Machine-learning estimates, not calculations

We ran estimated r2SCAN on diffusing Y interstitials, q = +3 in Si2N2O (orthorhombic) and found that its migration barrier is 1.3 eV.
We ran ML-estimated r2SCAN on P substituting Rh and migrating via a Rh vacancy in Rh (Fm-3m) (fcc) and found that its energy barrier for diffusion (excluding formation) is 1.25 eV.
When the +1 state of diffusing In interstitials in Ga2O3 (C2/m) (β-phase) is calculated with surrogate HSE06, the migration energy is 0.93 eV.
We ran estimated HSE06 on vacancy-assisted P on As sites (with V_As) with charge +1 in zinc-blende AlAs and found that its hopping barrier for long-range diffusion is 2.52 eV.